Surrogate-model predictions for known or invented materials:

- NaCa3SbO6 in R-3c: ML-r2SCAN meta-GGA shear modulus 62 GPa
- trigonal Ba$_{4}$Rh$_{2}$GeO$_{9}$ in P321, #150: ML-r2SCAN meta-GGA shear modulus 46.4 GPa
- apatite-type barium vanadate chloride: ML-r²SCAN+U shear modulus 27.9 GPa
- tetragonal CaHf$_{2}$Pd$_{3}$ in P4/mmm, #123: ML-r2SCAN meta-GGA shear modulus 35.4 GPa